ML estimates for materials that may not exist

With ML-HSEsol, we obtain for triclinic ordered Ba<sub>2</sub>Hf<sub>0.75</sub>Zr<sub>0.25</sub>S<sub>4</sub> (P-1, #2) an electronic permittivity of 6.0.